Surrogate-model predictions

## R-3m Bi3Se4(0001) on top of Pm-3m PrMg(100)
ML-predicted r2SCAN+rVV10 results
work of separation: 2.73 J/m^2

## F-43m GaP(110) on top of P6_3/mmc K3Sb(0001)
ML-predicted r2SCAN+rVV10 results
work of separation: 0.65 J/m^2

## Im-3m Mo(100) on top of P6_3/mmc Ta3AlC2(0001)
ML-predicted r2SCAN+rVV10 results
work of separation: 5.13 J/m^2

## Pm-3m TiRe(100) on top of Pbam Y4C5(100)
ML-predicted r2SCAN+rVV10 results
work of separation: 2.73 J/m^2

## P6/mmm YSi2(10-10) on top of Pbcn FeAl3Si2(110)
ML-predicted r2SCAN+rVV10 results
work of separation: 1.92 J/m^2

## P-31m Ta2N(0001) on top of P4_2/nmc ZrO2(100)
ML-predicted r2SCAN+rVV10 results
remark: this method failed a lab check: work of separation
work of separation: 2.65 J/m^2

## Au(001) on top of B-ended aluminium diboride-type MgB2(10−14)
ML-predicted r2SCAN+rVV10 results
remark: this method has passed no lab check, and failed one on pairs that react
work of separation: 2.45 J/m^2

## CuPd(110) on top of TiSi-ended Mn5Si3-type Ti5Si3(10−11)
ML-predicted r2SCAN+rVV10 results
remark: this method has passed no lab check, and failed one on pairs that react
work of separation: 3.78 J/m^2

## Pm-3m ScAl3(111) on top of I4/mcm Ta2Ni(110)
ML-predicted r2SCAN+rVV10 results
work of separation: 4.51 J/m^2

## I4/m Zr5Te4(110) on top of P-3m1 Ti2O(0001)
ML-predicted r2SCAN+rVV10 results
work of separation: 2.3 J/m^2

## Fm-3m Ir(110) on top of Fm-3m Co2FeAl(100)
ML-predicted r2SCAN+rVV10 results
work of separation: 5.1 J/m^2

## Im-3m V(100) on top of P4/mcc NbTe4(100)
ML-predicted r2SCAN+rVV10 results
work of separation: 2.58 J/m^2

## Be(0001) on Sn-ended SrSnO3(010) (orthorhombic perovskite structure)
ML-predicted r2SCAN+rVV10 results
remark: this method failed a lab check: a work of adhesion's change between two substrates
work of separation: 2.36 J/m^2

## Pm-3m BaNbO3(100) on top of P6_3/mmc Ta4AlC3(0001)
ML-predicted r2SCAN+rVV10 results
work of separation: 2.61 J/m^2

## P63/mmc GaS(0001) on R-3m CdCN2(11-20)
ML-predicted r2SCAN+rVV10 results
work of separation: 0.36 J/m^2

## P4/mmm TiAl(110) on top of P4/mmm K2PdCl4(111)
ML-predicted r2SCAN+rVV10 results
remark: this method failed a lab check: work of separation
work of separation: 1.68 J/m^2

## R-3m MgAl2Se4(0001) on top of I4_1/a CaWO4(101)
ML-predicted r2SCAN+rVV10 results
work of separation: 0.29 J/m^2

## Pm-3m LaPb3(110) on top of I4/mcm Hf2Ge(211)
ML-predicted r2SCAN+rVV10 results
work of separation: 2.04 J/m^2

## I4/mmm TiH2(112) on top of P4_2/mnm MgTa2O6(100)
ML-predicted r2SCAN+rVV10 results
remark: this method failed a lab check: work of separation
work of separation: 1.65 J/m^2

## Cmcm TaB(001) on top of P6_3/mmc BN(0001)
ML-predicted r2SCAN+rVV10 results
remark: this method failed a lab check: work of separation
work of separation: 0.76 J/m^2

## Sr(111) on top of fluorite-type CoSi2(110)
ML-predicted r2SCAN+rVV10 results
remark: this method has passed no lab check, and failed one on pairs that react
work of separation: 2.11 J/m^2

## Sr(111) on top of TiSi2(010) (C54 type)
ML-predicted r2SCAN+rVV10 results
remark: this method has passed no lab check, and failed one on pairs that react
work of separation: 1.84 J/m^2

## P4/mmm BaNb4O6(001) on top of Pnma GaO2H(100)
ML-predicted r2SCAN+rVV10 results
remark: this method failed a lab check: work of separation
work of separation: 1 J/m^2

## P6_3/mmc Ru(10-10) on top of P4/mmm FePd(001)
ML-predicted r2SCAN+rVV10 results
work of separation: 5.75 J/m^2